# A fitted model's guesses for possibly hypothetical materials (not calculations)

Sc4AsSe3 (space group #221)
functional: ML-DFT (r2SCAN)
ρ(300 K): 32 micro-ohm cm

a-BSiAlOx (B:Si:Al = 44:41:15)
functional: ML-r2SCAN+rVV10
remark: a learned potential made the glass
mass density: 2.1 g/cc

Ca5ZrTaO9 (space group #123)
functional: ML-DFT (r2SCAN)
bulk modulus K: 133 GPa

calcium hexafluoroplumbate(IV) (space group #225), lithium-on-calcium substitution (Li_Ca)
functional: ML-r2SCAN with HSE06 band edges
remark: further charges may be stable
acceptor ionization energy (0/-): 2.5 eV

Cs2BeAlBr4Cl3 (space group Pm)
functional: ML-r2SCAN+rVV10
remark: without LO-TO splitting
highest Γ-point phonon frequency: 646 cm-1

Fe4N(111) on top of Ca3PN(110)
functional: ML-r2SCAN+rVV10
remark: this method failed a lab check
work of interfacial separation: 1.6 J/m2

TiW(110) [bcc (110)] on top of Na2Te(111)
functional: ML-r2SCAN+rVV10
remark: this method failed a lab check
work of interfacial separation: 0.8 J/m2

TiCo2Si9Tc2Rh (space group #10)
functional: ML-PBEsol+SOC
ρ(300 K): 56 micro-ohm cm

amorphous niobium magnesium oxide (Mg/(Nb+Mg) = 0.11)
functional: ML-r2SCAN with HSE06's shift
remark: a learned potential made the glass; this method failed a lab check
predicted optical band gap Eg from the Tauc plot: 4.2 eV

RbMnMo2O8(312) (space group #12)
functional: ML-DFT (r2SCAN)
IP: 6.4 eV

ScCu5Sb4(10-13) (space group #164)
functional: ML-DFT (r2SCAN)
surface energy: 0.5 J/m2

Ba3AlN(111) (space group #221)
functional: ML-DFT (r2SCAN)
work function Φ: 2.5 eV

LiCd2InS4(110) (space group #31)
functional: ML-DFT (r2SCAN)
IP: 6.4 eV

Cr(110) on top of Y2Si2O7(110) (thortveitite structure)
functional: ML-r2SCAN+rVV10 with HSE06 band edges
n-type SBH: 1.9 eV

Ca2CoTeO6 (space group #15), at 300 kelvin
functional: ML-r2SCAN+U
kL (no isotope scattering): 4 W/m·K

BaFePuO6 (space group #163)
functional: ML-hybrid DFT (HSE06)
high-frequency relative permittivity: 4.5

MoSeO (space group #164), fluorine-on-selenium substitution (F_Se)
functional: ML-r2SCAN+rVV10 with HSE06 band edges
remark: further charges may be stable
acceptor ionization energy (0/-): 1.2 eV

junction between ZnMgS (Zn fraction 0.0625) and ZnTe, pseudomorphic on GaAs(001)
functional: ML-HSE06+SOC
remark: this method failed a lab check
CBO (ZnTe relative to Zn0.0625Mg0.9375S): 0.1 eV

Co(0001) on YAlO3(100) (orthorhombic perovskite structure)
functional: ML-r2SCAN+rVV10
remark: this method failed a lab check
work of separation (WoS): 1.4 J/m2

AgSnIrS4 (space group #74)
functional: ML-DFT (r2SCAN)
elastic shear modulus: 35 GPa

CdSnGeAsP(100) (space group #109)
functional: ML-r2SCAN+rVV10
surface energy: 0.7 J/m2

a-SiTaYOx (Si:Ta:Y = 37:33:30)
functional: ML-DFT (r2SCAN)
remark: a learned potential made the glass
energy of formation (E_form): -3.2 eV per atom

Ag7BiF12 (space group R-3)
functional: ML-hybrid DFT (HSE06)
predicted band gap: 0.0 eV

VTc(111) on top of NaCl(110)
functional: ML-r2SCAN+rVV10
remark: this method failed a lab check
work of interfacial separation: 0.9 J/m2